Properties predicted by machine learning for possibly hypothetical materials (not first-principles results).

ML-r2SCAN+rVV10 run on F-43m CdSe(100) on P63/mmc BaAgP(0001), fit 2 finished: interface dipole = 2.86 eV